Approximate values: calculated results with some random noise added.

The value we adopt for the approximate DFT-HSE06 E_bind for neutral pair from neutral constituents (positive means attraction) of F on O's site next to Na on Zn's site in wurtzite ZnO (P63mc) (remark: a level of Na_Zn may be missing) is 3.18 eV.
The approximate DFT-HSE06 result for the E_bind for P_Si⁺ + V_Si⁻ -> (P_Si-V_Si)⁰ (positive means attraction) of a Si vacancy paired with P replacing Si in alpha-quartz silica is 2.40 eV.
For a bilayer with SnS2 on top of PbI2 (remark: this method failed a lab check: barrier for holes), the approximate r2SCAN+rVV10 with HSE06 band edges valence band step from SnS2 to PbI2 is about 0.40 eV.
The short answer is that the approximate r2SCAN+rVV10 with HSE06 band edges valence band step from In2Se3-oct to PtTe2 for a bilayer with In2Se3-oct on top of PtTe2 (remark: unreliable, as it has next to no gap; this method failed a lab check: barrier for holes) is about 1.63 eV.
We report the approximate r2SCAN with hybrid band edges electron barrier height for an a-Y2O3/1L-MoTe2 stack (remark: a learned potential made the glass; this method failed its lab check) as about 2.79 eV.
If you need the interfacial segregation energy relative to bulk Al0.25Ga0.75As for H as an interstitial at the interface of Al0.25Ga0.75As on GaAs(001) (1.56×10¹⁴ per cm²), approximate DFT-HSE06 gives about 0.0 eV.
Question: For Si in place of Al or Ga at the interface of Al0.5Ga0.5As on GaAs(001) (1.56×10¹⁴ per cm²), what is the interfacial segregation energy relative to bulk GaAs in approximate DFT-HSE06? Answer: about 0.1 eV.
We consider Ca on Zr's site next to Sr on Zr's site in monoclinic ZrO2 (P21/c) (remark: the host may rearrange around Ca_Zr–Sr_Zr(-2)), for which the approximate DFT-HSE06 metastable E_CBM - E(-/2-) is 3.80 eV.
In the approximate DFT-HSE06 description of S replacing O paired with Cu replacing Zn in ZnO (zinc oxide) (remark: Cu_Zn–S_O can rearrange into a lower defect), the E_bind for neutral pair from neutral constituents (positive means attraction) is 0.78 eV.
In the case of vacancy-mediated Zn diffusion on the Ir sublattice in Ir (iridium), the solute-vacancy binding energy (positive = attractive) from approximate DFT-r2SCAN is about 0.0 eV.
The approximate DFT-r2SCAN prediction for the 3D migration energy Em (upper bound) of vacancy-mediated In diffusion on the Al sublattice in θ-alumina (3- charge state) is about 3.35 eV.
The approximate DFT-r2SCAN prediction for the interfacial segregation energy relative to bulk Si0.25Ge0.75 of Ge on (001)-oriented Si0.25Ge0.75 with Al occupying Ge or Si lattice sites at the interface (0.79×10¹⁴ per cm²) (remark: the alloy is an ordered stand-in) is -0.15 eV.
When the interface of Zn0.625Cd0.375S with ZnSe on a (110) Zn0.625Cd0.375S substrate is treated with approximate HSE06 + SOC, the valence band step from ZnSe to Zn0.625Cd0.375S is -0.80 eV.
We report the approximate DFT-HSE06 E_bind for neutral pair from neutral constituents (positive means attraction) for Zn replacing Ga paired with Se replacing As in GaAs (gallium arsenide) as 1.7 eV.
Going by approximate HSE06 + SOC, the valence band step from Si0.96875Sn0.03125 to Si0.8125Ge0.1875 for the interface of Si0.8125Ge0.1875 with Si0.96875Sn0.03125 on a (001) Si0.96875Sn0.03125 substrate should be about 0.0 eV.
Note that the approximate DFT-r2SCAN lowest energy found at a separation of 3.64 Å relative to the nearest-neighbor pair (charge state +3) for an O vacancy paired with F replacing O in C-type scandium oxide is about -0.02 eV.
The approximate r2SCAN (Ansatz, unrelaxed) result for the change in electron Schottky barrier height of the P_Si defect coordinated to 2 Ge and 2 Si at site 1 in plane 4 of Si0.5Ge0.5/a-Ti0.50(Si,Ge)0.50 junction sample 1 is -0.7 eV.
